{"compound": "ScSb3Te6", "space_group": "R3m", "system": "at 300 K", "method": "ML-r²SCAN+rVV10", "heat capacity at constant volume (Cv) [MJ/(m³ K)]": 1.26}
{"compound": "CuZn(OH)3I", "space_group": "P1", "system": "300 K", "method": "ML-r²SCAN+rVV10", "heat capacity at constant volume (Cv) [MJ/(m³ K)]": 2.05}
{"compound": "Cd4VO5", "space_group": "I4/m", "system": "300 K", "method": "ML-r²SCAN+U", "heat capacity at constant volume (Cv) [MJ/(m³ K)]": 2.78}
{"compound": "Sr2ZrSiO6", "space_group": "Fm-3m", "system": "300 K", "method": "ML-DFT-r2SCAN", "heat capacity at constant volume (Cv) [MJ/(m³ K)]": 2.70}
{"compound": "Cu2GaVO6", "space_group": "P21/c", "system": "300 K", "method": "ML-DFT-r2SCAN", "heat capacity at constant volume (Cv) [MJ/(m³ K)]": 3.16}
{"compound": "Zn3SF5", "space_group": "C2/m", "system": "300 K", "method": "ML-r²SCAN+U", "heat capacity at constant volume (Cv) [MJ/(m³ K)]": 2.63}
{"compound": "LaCr(AsO4)2", "space_group": "P3m1", "system": "at 300 K", "method": "ML-r²SCAN+U", "heat capacity at constant volume (Cv) [MJ/(m³ K)]": 2.25}
{"compound": "SrRuTeO6", "space_group": "P312", "system": "300 K", "method": "ML-DFT-r2SCAN", "heat capacity at constant volume (Cv) [MJ/(m³ K)]": 2.20}
{"compound": "MgPdScO4", "space_group": "P4/n", "system": "300 K", "method": "ML-DFT-r2SCAN", "heat capacity at constant volume (Cv) [MJ/(m³ K)]": 2.73}
{"compound": "RbLiTe", "space_group": "P4/nmm", "system": "300 K", "method": "ML-DFT-r2SCAN", "heat capacity at constant volume (Cv) [MJ/(m³ K)]": 1.21}
{"compound": "MgZnGeSe4", "space_group": "Ama2", "system": "at 300 K", "method": "ML-r²SCAN+rVV10", "heat capacity at constant volume (Cv) [MJ/(m³ K)]": 1.54}
{"compound": "CeThBi2Se2O5", "space_group": "C2/m", "system": "at 300 K", "method": "ML-DFT-r2SCAN", "heat capacity at constant volume (Cv) [MJ/(m³ K)]": 1.96}
{"compound": "BaCa4Po5", "space_group": "I4/mmm", "system": "at 300 K", "method": "ML-r²SCAN+rVV10", "heat capacity at constant volume (Cv) [MJ/(m³ K)]": 1.09}
{"compound": "LiPS2", "space_group": "Pm", "system": "at 300 K", "method": "ML-r²SCAN+rVV10", "heat capacity at constant volume (Cv) [MJ/(m³ K)]": 1.86}
{"compound": "CaAgScSe3", "space_group": "P21/m", "system": "300 K", "method": "ML-DFT-r2SCAN", "heat capacity at constant volume (Cv) [MJ/(m³ K)]": 1.71}
{"compound": "Bi3GaS6", "space_group": "Cmc21", "system": "300 K", "method": "ML-r²SCAN+rVV10", "heat capacity at constant volume (Cv) [MJ/(m³ K)]": 1.59}
{"compound": "Ag2ScGaTe4", "space_group": "I-4", "system": "at 300 K", "method": "ML-r²SCAN+rVV10", "heat capacity at constant volume (Cv) [MJ/(m³ K)]": 1.25}
{"compound": "Sr6Mg3Mn4Pb2O20", "space_group": "R-3c", "system": "at 300 K", "method": "ML-r²SCAN+U", "heat capacity at constant volume (Cv) [MJ/(m³ K)]": 2.63}
{"compound": "Cu2MnAlO4", "space_group": "P-3m1", "system": "300 K", "method": "ML-r²SCAN+U", "heat capacity at constant volume (Cv) [MJ/(m³ K)]": 2.92}
{"compound": "TeAs2Se2", "space_group": "F-43m", "system": "300 K", "method": "ML-r²SCAN+rVV10", "heat capacity at constant volume (Cv) [MJ/(m³ K)]": 1.48}
{"compound": "Hf3Sn2O10", "space_group": "C2/m", "system": "300 K", "method": "ML-r²SCAN+U", "heat capacity at constant volume (Cv) [MJ/(m³ K)]": 2.57}
{"compound": "Cu2FeAlO4", "space_group": "P-3m1", "system": "300 K", "method": "ML-r²SCAN+U", "heat capacity at constant volume (Cv) [MJ/(m³ K)]": 2.93}
{"compound": "ThCaN2", "space_group": "P4/mmm", "system": "300 K", "method": "ML-DFT-r2SCAN", "heat capacity at constant volume (Cv) [MJ/(m³ K)]": 2.17}
{"compound": "Li16Nb2SN8", "space_group": "R-3", "system": "at 300 K", "method": "ML-DFT-r2SCAN", "heat capacity at constant volume (Cv) [MJ/(m³ K)]": 2.87}
{"compound": "K2Y2TiSnO8", "space_group": "Pnma", "system": "300 K", "method": "ML-DFT-r2SCAN", "heat capacity at constant volume (Cv) [MJ/(m³ K)]": 2.28}
{"compound": "ScMoN3", "space_group": "P21/m", "system": "at 300 K", "method": "ML-DFT-r2SCAN", "heat capacity at constant volume (Cv) [MJ/(m³ K)]": 2.22}
{"compound": "SrCaTi2S6", "space_group": "Pmc21", "system": "300 K", "method": "ML-DFT-r2SCAN", "heat capacity at constant volume (Cv) [MJ/(m³ K)]": 1.83}
{"compound": "B5As3S3", "space_group": "Pmm2", "system": "300 K", "method": "ML-DFT-r2SCAN", "heat capacity at constant volume (Cv) [MJ/(m³ K)]": 2.01}
{"compound": "thorianite (thorium oxide)", "system": "300 K", "method": "ML-DFT-r2SCAN", "heat capacity at constant volume (Cv) [MJ/(m³ K)]": 2.35}
{"compound": "ZnCl2", "space_group": "Immm", "system": "at 300 K", "method": "ML-r²SCAN+rVV10", "heat capacity at constant volume (Cv) [MJ/(m³ K)]": 1.59}
{"compound": "Ca6N2Te3", "space_group": "I4/mmm", "system": "300 K", "method": "ML-r²SCAN+rVV10", "heat capacity at constant volume (Cv) [MJ/(m³ K)]": 1.49}
{"compound": "MgBe2ZnO4", "space_group": "C2/c", "system": "300 K", "method": "ML-DFT-r2SCAN", "heat capacity at constant volume (Cv) [MJ/(m³ K)]": 3.06}